amorphous Zr75Ca15As10 oxide / ML-r2SCAN+rVV10 (remark: a learned potential made the glass) / density 5.03 g/cm³
amorphous aluminum barium oxynitride (Ba/(Al+Ba) = 0.12, N/(N+O) = 0.43) / ML-r2SCAN+rVV10 (remark: a learned potential made the glass) / density 3.53 g/cm³
amorphous Mo0.72Ca0.28 alloy / ML-r2SCAN (remark: a learned potential made the glass) / density 6.00 g/cm³
a-In0.7Zn0.14Sn0.09Ga0.07O1.48 / ML-r2SCAN+rVV10 (remark: a learned potential made the glass) / density 6.65 g/cm³
amorphous W35C26P23Zr16 / ML-r2SCAN (remark: a learned potential made the glass) / density 10.31 g/cm³
a-Se-As (40 at.% As, balance Se) / ML-r2SCAN+rVV10 (remark: a learned potential made the glass) / density 4.41 g/cm³
amorphous La64Si29Ga7 oxide / ML-r2SCAN+rVV10 (remark: a learned potential made the glass) / density 5.35 g/cm³
a-Ge0.07Si0.5Se0.43 / ML-r2SCAN+rVV10 (remark: a learned potential made the glass) / density 3.38 g/cm³